Learned estimates of DFT results for possibly hypothetical materials.

GaInCu2S4 in Pna21, V_S defect, in the growth that favours it most by ML-r2SCAN with HSE06 band edges (remark: further charges may be stable) -> formation energy for E_F in the middle of the band gap 1.30 eV